Throughout this document, values are a machine-learned model's estimates of what the named functional would produce, not calculations or measurements. Some random noise has been added.

Method: estimated HSE06; property: pairing energy (isolated neutral defects minus neutral pair, positive if bound); structure: SiGe (F-43m) with substitutional Sr on the Si site sitting right next to As on the Si sublattice; value: 1.17 eV.
Q: What is the estimated HSE06 total binding energy (energy released on assembling the neutral cluster from isolated neutral defects) for the Sn2V cluster in silicon? A: 1.93 eV.
Going by estimated HSE06, the defect-defect binding energy for the first-neighbour pair formed by an interstitial Na atom and B at a site normally held by Si in SiGe, ordered as zinc blende (the real alloy is random) (remark: all defects neutral) should be about 1.17 eV.
Checked the estimated HSE06 pair stabilization energy (energy saved by combining two neutral defects into a neutral complex) for a single B interstitial with substitutional Ni on the Ge site as its nearest neighbour in Ge and got 3.12 eV.
Estimated HSE06 complex binding energy (sum of the two neutral formation energies minus that of the neutral pair) for P on the Ge sublattice paired with substitutional Zn on the Ge site at nearest-neighbour distance in SiGe: about 1.1 eV.
Using estimated HSE06, we find that the trapping energy (energy released when the neutral cluster binds one more neutral interstitial) for a vacant site bordered by three B in substitutional positions in germanium with an extra O atom between lattice sites attached is 2.5 eV.
Note on a single Mn interstitial attached to a complex of one vacancy and two Mg on adjoining lattice sites in silicon: sequential binding energy (energy with which the preformed neutral cluster holds one further neutral interstitial) with estimated HSE06 is 2.1 eV.
Going by estimated HSE06, the pair binding energy (energy of the isolated neutral defects minus that of the neutral pair) for the first-neighbour pair formed by vanadium at an interstitial site and one Au atom in an interstitial position in SiGe, ordered as zinc blende (the real alloy is random) should be 1.30 eV.
For the defect in Si made by adding one C atom in an interstitial position to a vacancy whose nearest neighbours include two Be, estimated HSE06 gives the neutral-interstitial binding energy as about 4.8 eV.
The estimated HSE06 incremental binding energy (separate cluster and interstitial minus the combined complex, all neutral) for an extra Li atom between lattice sites held at a vacancy whose nearest neighbours include four C in silicon is 2.93 eV.
When the Mn_i defect in the first coordination shell of the Fe_Si substitutional defect in Si (remark: all defects neutral) is treated with estimated HSE06, the pairwise binding energy is 1.78 eV.
Going by estimated HSE06, the pairwise binding energy for the nearest-neighbour pair of one Sc atom in an interstitial position and interstitial O in SiGe (F-43m) (remark: all defects neutral) should be 1.3 eV.
Property: association energy (energy released on pairing, with all species neutral); system: substitutional Li immediately neighbouring a single H atom replacing Si in silicon; estimated HSE06 value: 2.35 eV.
Estimated HSE06 puts the incremental interstitial binding energy for the complex formed when interstitial Zr joins a vacancy whose nearest neighbours include four P in germanium (remark: all defects neutral) at 2.79 eV.
For one O atom in an interstitial position held at a vacancy whose nearest neighbours include three Mg in germanium, estimated HSE06 gives the interstitial trapping energy (energy before capture minus energy after, neutral charge states throughout) as 4.3 eV.
Question: For a complex of one vacancy and one Ga on adjoining lattice sites in germanium after capturing interstitial Co, what is the sequential binding energy (energy with which the preformed neutral cluster holds one further neutral interstitial) in estimated HSE06? Answer: 3.5 eV.
We report the estimated HSE06 binding energy (energy released when two neutral defects form a neutral pair) for Ge with the N_i defect sitting right next to a single Zn interstitial as 2.1 eV.
This section concerns one Ag atom in an interstitial position immediately neighbouring a single N atom replacing Si in silicon, whose binding energy (neutral pair relative to its separate neutral parts, positive if bound) in estimated HSE06 is 1.75 eV.
